Machine-learning estimates for real and hypothetical materials (not calculations).

According to ML-r2SCAN+U and HSE06, Gd2ScTi2Nb2O13 (space group R3, rhombohedral) has an optical anisotropy Δn of 0.112.

At the ML-r2SCAN+U and HSE06 level, CuNi4O5 (space group P-1) shows an optical anisotropy Δn of 0.109.